Estimates, from a fitted model

For each compound: ML-estimated enthalpy of formation [eV per atom]; ML-estimated rigidity modulus [GPa]; ML-estimated heat conductivity [W/(m K)]; ML-estimated volume per atom [Å³]
Ir0.88Cr0.12O2 | -0.98 95 55 10.6
Lu2O2Ge2 | -2.32 57 11 16.7
PbNiS3 | -0.39 23.4 1.6 20
Ga4GeO4 | -1.73 44.2 5.0 15.4
Ga3Al | -0.05 30.1 68 18.6
PtI3 [P63/mcm] | -0.21 9.3 1.3 34
FeAg2SnO4 | -1.17 31.6 2.9 13.7
FGaO | -2.61 69 13 10.8
Li3Nb2Cl13 | -1.62 9.1 0.9 24
MgH4(IO)2 | -1.18 8.7 1.4 17.6
Cr2Mo3O12 | -2.07 31.8 3.4 15.4
Cd3Ga2 | -0.01 17.5 46 21
Ni2AgSn | -0.14 42.0 59 14.4
Nd2Ba2Ru4S11 | -1.38 37.1 1.1 21
Sm2O2(SO4) | -3.03 48.7 2.9 12.6
SiC2 | -0.16 206 320 9.4
AlFe2 | -0.21 76 30 12.3
Er2V4O13 [P21/c] | -2.86 38.4 3.2 13.3
BiGeTe4 | -0.17 14.2 0.64 32
SiTe2O6 | -1.76 32.4 3.2 13.9
Rb2NaGdCl6 | -2.43 10.7 1.0 30
GaAgIn4S8 | -0.71 20.7 1.8 23
MnRhF7 | -2.09 28.0 2.8 12.1
Li2SeAg2S5 [P21] | -0.51 13.6 0.68 20